Estimates for ideal, clean interfaces

P6/mmm ThNi2(10-11) on Pm-3m AuZn(100) | surrogate r2SCAN+rVV10 | work of separation: 2.7 J/m²
R-3m KLaO2(0001) on Pmc21 AlGaN2(110) [wurtzite (10-10)] | surrogate r2SCAN+rVV10 | work of separation: 0.5 J/m²
Pm-3m YPd3(110) on I4/mmm Ba2ZrO4(001) | surrogate r2SCAN+rVV10 (remark: this method failed a lab check: work of separation) | work of separation: 1.1 J/m²
Hf(0001) on MgO(110) (rock salt structure) | surrogate r2SCAN+rVV10 (remark: this method failed a lab check: a work of adhesion's change between two substrates) | work of separation: 2.3 J/m²